Calculated results with some random noise added

Q: What does approximate HSE06 give for one O atom in an interstitial position adjacent to W at a site normally held by Hf in monoclinic HfO2?
A: The transition level above valence band (0/-1) is 3.31 eV.